ML estimates for real and hypothetical materials (not simulated directly).

We ran ML-r2SCAN meta-GGA on Rb2Cd7Ga5Cu5 (space group R32) and found that its ratio of absorption cross-section to particle volume for a small sphere suspended in water at wavelengths of 400 to 700 nm is 13.4 μm²/μm³.